Estimates for ideal, clean interfaces

Calculations on the RuAl(100) [Pm-3m]/LuVO4(110) [I4_1/amd] interface with ML-estimated r²SCAN+rVV10 (remark: this method failed a lab check: work of separation) yield a work per unit area to separate the interface into two free surfaces of 1.7 J/m2.

With ML-estimated r²SCAN+rVV10, we obtain for Sr(001) on Si-ended Mo3Si(110) (A15 structure) (remark: this method has passed no lab check, and failed one on pairs that react) a reversible work per unit area to separate the interface into two free surfaces of 2.06 J/m2.

Calculations on P21/m TaSe3(001) on Fm-3m Fe3Si(110) with ML-estimated r²SCAN+rVV10 yield a work per unit area to separate the interface into two free surfaces of 1.74 J/m2.

Calculations on Fm-3m TiN(100) on P42/mnm MnO2(110) with ML-estimated r²SCAN+rVV10 (remark: this method failed a lab check: work of separation) yield a work per unit area to separate the interface into two free surfaces of 2.64 J/m2.

With ML-estimated r²SCAN+rVV10, we obtain for the Li(110) [Im-3m]/Bi(01-12) [R-3m] interface a work per unit area to separate the interface into two free surfaces of 1.42 J/m2.

Calculations on Fm-3m Al(100) on Pnnm FeP2(101) with ML-estimated r²SCAN+rVV10 (remark: this method failed a lab check: work of separation) yield a work per unit area to separate the interface into two free surfaces of 2.67 J/m2.

Calculations on the Cu2GeTe3(101) [Imm2]/ZrO2(111) [Fm-3m] interface with ML-estimated r²SCAN+rVV10 (remark: this method failed a lab check: work of separation) yield a work per unit area to separate the interface into two free surfaces of 0.66 J/m2.

Calculations on the CaI2(0001) [P-3m1]/CaMg2Sb2(0001) [P-3m1] interface with ML-estimated r²SCAN+rVV10 yield a work per unit area to separate the interface into two free surfaces of 0.24 J/m2.

With ML-estimated r²SCAN+rVV10, we obtain for the YZn(100) [Pm-3m]/Mg(0001) [P6_3/mmc] interface a work per unit area to separate the interface into two free surfaces of 1.84 J/m2.

With ML-estimated r²SCAN+rVV10, we obtain for the YB4(110) [P4/mbm]/CoSn(10-10) [P6/mmm] interface a work per unit area to separate the interface into two free surfaces of 3.15 J/m2.

Calculations on the Ba4Ta2O9(10-10) [P6_3/m]/NbFeSb(110) [F-43m] interface with ML-estimated r²SCAN+rVV10 yield a work per unit area to separate the interface into two free surfaces of 0.84 J/m2.

With ML-estimated r²SCAN+rVV10, we obtain for P63/mmc NbSe2(0001) on Fd-3m LuIr2(110) a work per unit area to separate the interface into two free surfaces of 2.09 J/m2.

Calculations on the PaN(100) [Fm-3m]/ScNi2(100) [Fd-3m] interface with ML-estimated r²SCAN+rVV10 yield a work per unit area to separate the interface into two free surfaces of 3.37 J/m2.

Calculations on the Sr4P2O(001) [I4/mmm]/K3OI(100) [Pm-3m] interface with ML-estimated r²SCAN+rVV10 yield a work per unit area to separate the interface into two free surfaces of 0.97 J/m2.

Calculations on the ZrTe3(10-1) [P2_1/m]/LaCuO3(11-20) [R-3c] interface with ML-estimated r²SCAN+rVV10 yield a work per unit area to separate the interface into two free surfaces of 1.47 J/m2.

Calculations on Pmmn RuB2(001) on P63/mmc Co(0001) with ML-estimated r²SCAN+rVV10 yield a work per unit area to separate the interface into two free surfaces of 3.05 J/m2.

With ML-estimated r²SCAN+rVV10, we obtain for the HoTl(110) [Pm-3m]/BaCO3(101) [Pnma] interface (remark: this method failed a lab check: work of separation) a work per unit area to separate the interface into two free surfaces of 0.88 J/m2.

Calculations on the CuSe2(010) [Pnnm]/BN(110) [F-43m] interface with ML-estimated r²SCAN+rVV10 (remark: this method failed a lab check: work of separation) yield a work per unit area to separate the interface into two free surfaces of 0.41 J/m2.

With ML-estimated r²SCAN+rVV10, we obtain for the ZnS(111)A [F-43m]/PbSe(111) [Fm-3m] interface a work per unit area to separate the interface into two free surfaces of 0.43 J/m2.

With ML-estimated r²SCAN+rVV10, we obtain for P4/mcc TaTe4(110) on Pm-3m VRh3(110) a work per unit area to separate the interface into two free surfaces of 2.67 J/m2.

With ML-estimated r²SCAN+rVV10, we obtain for the ScPd3(110) [Pm-3m]/Pd4S(001) [P-42_1c] interface a work per unit area to separate the interface into two free surfaces of 3.72 J/m2.

Calculations on the PdSi(101) [Pnma]/LiPd(10-11) [P-6m2] interface with ML-estimated r²SCAN+rVV10 yield a work per unit area to separate the interface into two free surfaces of 2.47 J/m2.

With ML-estimated r²SCAN+rVV10, we obtain for the SeO2(100) [P4_2/mbc]/SnWO4(010) [Pnna] interface a work per unit area to separate the interface into two free surfaces of 0.29 J/m2.

Calculations on the MoN(10-10) [P6_3mc]/AgLaOS(001) [P4/nmm] interface with ML-estimated r²SCAN+rVV10 (remark: this method failed a lab check: work of separation) yield a work per unit area to separate the interface into two free surfaces of 1.42 J/m2.